# Learned estimates of DFT results for real and hypothetical materials (not first-principles results)

With ML-r²SCAN with hybrid band edges, we obtain for an a-NbO₁.₅₂N₀.₆₅/SiGe₃ gate stack (remark: a learned potential made the glass; this method failed a lab check) a ΔE_c (Nb₁O₁.₅₂N₀.₆₅ relative to SiGe₃) of 0.32 eV.
Calculations on an a-Ga₀.₆P₀.₄O₁.₉/4H-SiC gate stack with ML-r²SCAN with hybrid band edges (remark: a learned potential made the glass; this method failed a lab check) yield a ΔE_c (Ga₀.₆P₀.₄O₁.₉ relative to 4H-SiC) of 1.15 eV.
With ML-r²SCAN with hybrid band edges, we obtain for an a-LaPO₄/Ga₂AsP gate stack (remark: a learned potential made the glass; this method failed a lab check) a ΔE_c (LaPO₄ relative to Ga₂AsP) of 2.92 eV.
With ML-r²SCAN with hybrid band edges, after melting in r²SCAN, we obtain for amorphous Al2O3 on Si3Ge (remark: this method failed a lab check) a ΔE_c (Al₂O₃ relative to Si₃Ge) of 1.87 eV.